Machine-learning estimates, not calculations

At the surrogate r2SCAN+rVV10 level, a film of tetragonal Ni₂B (110) on rock-salt ThP (100) shows a work of separation per unit area of 3.11 J/m².
At the surrogate r2SCAN+rVV10 level, a Li (110) coating on Y-ended YB₂ (11−21) (aluminium diboride structure) (remark: this method has passed no lab check, and failed one on pairs that react) shows an interface separation energy of 1.35 J/m².
At the surrogate r2SCAN+rVV10 level, a film of cubic TaIr₃ (100) on orthorhombic PdSi (011) shows a work of separation per unit area of 4.14 J/m².
According to surrogate r2SCAN+rVV10, a film of trigonal Ni₂In₃ (10-10) on C15 YRh₂ (110) has a work of separation per unit area of 3.19 J/m².
At the surrogate r2SCAN+rVV10 level, a film of hexagonal Ru (0001) on trigonal MgBe₂N₂ (10-11) (remark: this method failed a lab check: work of separation) shows a work of separation per unit area of 1.58 J/m².
According to surrogate r2SCAN+rVV10, a film of hexagonal NbN (10-12) on cubic InP (100) (remark: this method failed a lab check: work of separation) has a work of separation per unit area of 3.22 J/m².
According to surrogate r2SCAN+rVV10, Pm-3m Ti3AlC(100) on Fd-3m CoAl2O4(100) (remark: this method failed a lab check: work of separation) has a work of separation per unit area of 3.24 J/m².
At the surrogate r2SCAN+rVV10 level, a film of fcc Rh (111) on trigonal CaO₂H₂ (0001) (remark: this method failed a lab check: work of separation) shows a work of separation per unit area of 0.57 J/m².
At the surrogate r2SCAN+rVV10 level, a film of bcc Mo (110) on tetragonal ScPO₄ (110) (remark: this method failed a lab check: work of separation) shows a work of separation per unit area of 1.4 J/m².
According to surrogate r2SCAN+rVV10, a film of cubic MgAg (110) on cubic Si (111) (remark: this method failed a lab check: work of separation) has a work of separation per unit area of 2.39 J/m².
According to surrogate r2SCAN+rVV10, a film of hexagonal LiPd (10-10) on cubic TaC (100) has a work of separation per unit area of 2.46 J/m².
According to surrogate r2SCAN+rVV10, I4/mcm Ta2B(001) on Pm-3m HoHg(100) has a work of separation per unit area of 3.47 J/m².
According to surrogate r2SCAN+rVV10, a film of cubic ScPt₃ (100) on orthorhombic BiTi₈O₇ (010) has a work of separation per unit area of 3.19 J/m².
According to surrogate r2SCAN+rVV10, a film of trigonal Ti₃O (10-10) on C15 PrMg₂ (111) has a work of separation per unit area of 2.32 J/m².
According to surrogate r2SCAN+rVV10, a film of tetragonal CdSiAs₂ (110) on tetragonal KN₃ (112) has a work of separation per unit area of 0.36 J/m².
According to surrogate r2SCAN+rVV10, Im-3m W(110) on Pnma CaZrO3(010) (remark: this method failed a lab check: work of separation) has a work of separation per unit area of 1.9 J/m².